Within ML-DFT (r2SCAN), Ac4As3Se (P1) is found to have an unscreened plasma frequency of 3.26 eV. Within ML-DFT (r2SCAN), Li3NbO3 (R-3) is found to have an effective hole mass of 1.53 m_0. Ca8(OH)14Te·H2O (P1, No. 1) was studied in ML-hybrid DFT (HSE06), where its predicted energy gap equals 4.06 eV. Within ML-DFT (r2SCAN), OZn2Al20 (Fd-3m) is found to have a shear modulus of 43.7 GPa. Within ML-DFT (r2SCAN), Rh2Pd5Se8O (P-1, No. 2) is found to have a predicted energy gap of 0.00 eV. Bi2ZnSr6 (P-62m, No. 189) was studied in ML-r²SCAN+rVV10, where its unscreened plasma frequency equals 1.14 eV. Within ML-r²SCAN+rVV10, ML GaTe/IrTe2 is found to have an energy per unit area to separate the interface into unrelaxed slabs of 0.27 J m-2. Within ML-r²SCAN+rVV10, amorphous B46Si38Ca16 oxide (remark: a learned potential made the glass) is found to have a formation energy relative to the pure elements of -2.85 eV/atom. Within ML-r²SCAN with HSE06 band edges, the LaNi3/Si(110) contact, with segregated Au (remark: this method failed a lab check) is found to have an electron barrier height of 0.48 eV. Within ML-r²SCAN+rVV10, melt-quenched amorphous LaMgOx (La:Mg = 71:29) (remark: a learned potential made the glass) is found to have a formation energy relative to the pure elements of -3.42 eV/atom. Within ML-RPBE, C8H10MnN4O6 (100) (P21/c, No. 14) is found to have an adsorption energy of atomic chlorine at the GGA-RPBE level of -0.06 eV. Sr5SN4 (I4/m, No. 87) was studied in ML-DFT (PBEsol), where its compression modulus equals 59 GPa. Fm-3m NdSe(100) on Fm-3m Rb2PbCl6(100) was studied in ML-r²SCAN+rVV10 with HSE06 band edges (remark: this method failed a lab check; 4f levels left out), where its electron barrier height equals 0.24 eV. Be2Pd3Sr (P6/mmm, No. 191) was studied in ML-DFT (r2SCAN), where its predicted energy gap equals 0.00 eV. Ca10Hf10Zn2Cd3 (Immm) was studied in ML-DFT (PBEsol), where its formation energy per atom equals 0.01 eV/atom. Within ML-DFT (r2SCAN), ordered Zr0.5Ti2.5N2 (11-1) (C2/m, No. 12) is found to have a work function Φ of 3.29 eV. Within ML-DFT (r2SCAN), Ni2V3TeAs3O20 (110) (C2/c, No. 15) is found to have a specific surface energy of 0.64 J m-2. C9H8F7NMn (P-1, No. 2) was studied in ML-r²SCAN+rVV10, where its electron band mass equals 5.2 m_0. Sr2O3ZnAs4 (P-4m2, No. 115) was studied in ML-DFT (r2SCAN), where its unscreened plasma frequency equals 4.22 eV. YCaS2F (100) (P4/nmm, No. 129) (from the bulk band edges) was studied in ML-hybrid DFT (HSE06), where its ionization energy equals 5.96 eV. BiTeSe (C2/m) (at 300 K) was studied in ML-r²SCAN+rVV10, where its κ_lat without phonon-isotope scattering equals 1.47 W m⁻¹ K⁻¹. A Co_{i} center in heterogenite-3R (HCoO2) was studied in ML-hybrid DFT (HSE06) (remark: further charges may be stable), where its acceptor ionization energy (0/−) equals 3.22 eV. amorphous Ge14As6Te47Se33 was studied in ML-r²SCAN+rVV10 (remark: a learned potential made the glass), where its Young's modulus equals 16.8 GPa. Within ML-DFT (r2SCAN), V2Ba3As26O47 (Fm-3m, No. 225) is found to have a mean κ_lat at room temperature with no phonon–isotope scattering (r2SCAN phonon BTE) of 1.07 W m⁻¹ K⁻¹.